ML estimates for known or invented materials (not first-principles results):

Task: estimate the ML-r2SCAN meta-GGA result for the (0001) face of Ga2BP3O12 (P6_3/m, #176).
Answer: ionization potential 7.22 eV

Task: estimate the ML-r2SCAN meta-GGA result for the (112) face of RaBeSiO4 (P4_122, #91).
Answer: ionization potential 5.29 eV

Task: estimate the ML-r²SCAN+rVV10 result for the (010) face of La2Te2S (Cmc2_1, #36).
Answer: ionization potential 5.33 eV

Task: estimate the ML-r2SCAN meta-GGA result for the (100) face of AgBi2PTe2O10 (P-1, #2).
Answer: ionization potential 5.53 eV